Machine-learning estimates, not calculations

We ran ML-predicted HSE06 on a K interstitial defect complexed with Ga substituting for Ge in rutile GeO2 (No. 136) and found that its binding energy of the complex for Fermi energy at the valence band edge (> 0 is attractive) is 0.31 eV.
We ran surrogate HSE06 on a Mn interstitial defect complexed with a Cr interstitial defect in Si-I and found that its binding energy of the complex for neutral defects (> 0 is attractive) is 0.93 eV.